Surrogate-model predictions

Compound & Theory & Work of separation [J m-2] \\
\hline
P63/mcm Sc5Ge3(10-10) on Im-3m Nb(110) & ML-r2SCAN+rVV10 & 3.67 \\